A fitted model's guesses for possibly hypothetical materials (not simulated directly):

[ML-r²SCAN with HSE06 band edges] TiSiSnGe (I-4), boron substitutional on tin, under the most favorable growth conditions for the defect (remark: further charges may be stable): formation energy (EF = Eg/2) = 1.7 eV
[an ML model of the study of a defect (r²SCAN+rVV10, against HSE06's band edges, with one trapped carrier's self-interaction removed)] ZnInAsSe (R3m), gold at an interstitial site (remark: further charges may be stable): mid-gap defect formation energy in the most favourable chemical-potential limit = 1.4 eV
[ML-r²SCAN with HSE06 band edges] double perovskite La2MgGeO6, nickel substitutional on germanium, under the most favorable growth conditions for the defect (remark: further charges may be stable): formation energy (EF = Eg/2) = -0.6 eV
[ML-r²SCAN with HSE06 band edges] Sr3Ga2O6 (I4/mmm), Sr on Ga's site, in the growth that favours it most (remark: further charges may be stable): formation energy (EF = Eg/2) = 2.3 eV
[ML-r²SCAN with HSE06 band edges] Ca2Pb (Pnma), bismuth substitutional on lead, under the most favorable growth conditions for the defect (remark: further charges may be stable): formation energy (EF = Eg/2) = 0.1 eV
[ML-r²SCAN+rVV10 with HSE06 band edges] Ba2CaTe3 (P-3m1), iodine substitutional on tellurium, under the most favorable growth conditions for the defect (remark: further charges may be stable): formation energy (EF = Eg/2) = -0.9 eV
[an ML model of the study of a defect (r²SCAN, against HSE06's band edges, with one trapped carrier's self-interaction removed)] Al2CS (I-42d), Mg on Al's site (remark: further charges may be stable): mid-gap defect formation energy in the most favourable chemical-potential limit = 2.6 eV
[ML-r²SCAN with HSE06 band edges] NaLiHgO2 (P4/nmm), interstitial Li, in the growth that favours it most (remark: further charges may be stable): formation energy (EF = Eg/2) = 0.8 eV